| Crystal | Symmetry | Case | Functional | Remark | Result |
|---|---|---|---|---|---|
| Fe13Ti7O30 | P1, no. 1 | - | ML-r2SCAN+U | - | shear modulus 73 GPa |
| amorphous W79Al21 oxide | - | - | ML-r2SCAN+rVV10 | a learned potential made the glass | formation energy -2.4 eV/atom |
| ZrInPd | Amm2 | (001) surface | ML-r2SCAN | - | adsorption energy of H by r2SCAN -0.5 eV |
| SnF3 (110)/ZnIn2Se4 (100) stack | - | - | ML-r2SCAN+rVV10 | this method failed a lab check | work of separation 0.4 J/m² |